Machine-learning estimates, not calculations

* zircon-type ZrSiO<sub>4</sub>, tantalum–sodium complex (Ta<sub>Si</sub>–Na<sub>Zr</sub>): ML-predicted hybrid DFT (HSE06) (remark: shallow levels aren't counted) (1+/2+) charge transition level above the VBM 0.03 eV
* α-quartz GeO<sub>2</sub>, titanium–lanthanum complex (Ti<sub>Ge</sub>–La<sub>Ge</sub>): ML-predicted hybrid DFT (HSE06) (remark: shallow levels aren't counted) (1+/2+) charge transition level above the VBM 0.51 eV